Surrogate-model predictions for real and hypothetical materials (not calculations)

crystal; space group; case; theory; remark; result
MgTiO3; R3c; magnesium-site platinum (PtMg); ML-r2SCAN with HSE06 band edges; further charges may be stable; transition level above valence band (+1/0) 3.49 eV
KScCd2P2O9; P-1; -; ML-r²SCAN; without LO-TO splitting; highest zone-center phonon 1107 cm⁻¹
Zn2GaPN4; I-4; gallium-site silicon (SiGa); ML-HSE; further charges may be stable; transition level above valence band (+1/0) 3.89 eV
Ta3W2Ni4; P4/mmm; (101) slab; ML-r²SCAN; -; work function 4.46 eV
AlTa4Br9; P3m1; -; ML-r2SCAN+D4; -; bulk modulus 24.9 GPa
amorphous GeSeS (atomic ratio Ge:Se:S = 26:49:25); -; -; ML-r2SCAN with HSE06's shift; "a learned potential made the glass; this method failed a lab check"; predicted Tauc gap 1.92 eV
MgPtZn; Amm2; -; ML-r²SCAN; -; shear modulus 50 GPa
amorphous SiO2/HfO2 gate stack with 75% Y–25% Ge oxide dipole layer; -; -; ML-r²SCAN; "a learned potential made the glass; this method failed a lab check; the HfO2 is largely crystalline"; threshold shift -0.306 V
In (101)/B-terminated TaB2 (0001); -; -; ML-r2SCAN+rVV10; this method failed a lab check; work of separation 1.62 J/m²
La2Cu2Al; Immm; -; ML-r2SCAN+rVV10; -; shear modulus 19.1 GPa
Mg9Be12CdTe22; F-43m; Cd vacancy; ML-r²SCAN; further charges may be stable; transition level above valence band (0/-1) 0.64 eV
amorphous Ta6Sb44Se50; -; -; ML-r2SCAN+rVV10; a learned potential made the glass; formation energy -0.19 eV/atom
Tl2Pb2O3; R-3m; (21-34) slab; ML-r²SCAN; -; adsorption energy of H by r2SCAN -0.05 eV
InBrCl2; Fddd; -; ML-r2SCAN+rVV10; -; electron effective mass 0.50 electron masses
Pt(111) on Ti-ended Ti3AlC2(0001) (312 MAX structure); -; -; ML-r2SCAN+rVV10; this method failed a lab check; work of separation 6.12 J/m²
BaSrCaMoO6; I-4; -; ML-HSE; -; formation energy -2.68 eV per atom
film of NiAl (111) on PbTi3O7 (001); -; -; ML-r2SCAN+rVV10; this method failed a lab check; work of separation 1.77 J/m²
SrCoSi2; R-3m; (10-11) slab; ML-r²SCAN; -; surface energy 1.07 J/m²
amorphous FeTaB (atomic ratio Fe:Ta:B = 80:4:16); -; -; ML-r²SCAN; a learned potential made the glass; density 8.05 g/cm³
CaF2; Pnma; Li on Ca's site; ML-DD-RSH-CAM; further charges may be stable; transition level above valence band (0/-1) 3.24 eV
Ga3Y–a-Al2O3 interface, interfacial oxygen 2 nm⁻²; -; -; ML-r²SCAN; a learned potential made the glass; unrelaxed work of separation 2.14 J/m²
In6WO12; R-3; -; ML-r²SCAN; -; electron effective mass 0.30 electron masses
Sc8GeAs3Se4; Imm2; neutral selenium vacancy (VSe), selenium chemical potential at its upper limit; ML-r²SCAN; -; formation energy 4.42 eV
VOsSi4; Pmma; (011) slab; ML-r²SCAN; -; work function 4.66 eV